Properties predicted by machine learning for materials that may not exist (not first-principles results):

At the ML-r2SCAN level, Au2 Ga3 In4 Zn1 (P-4m2) shows an Im ε_inter at ħω = 0.5 eV of 126.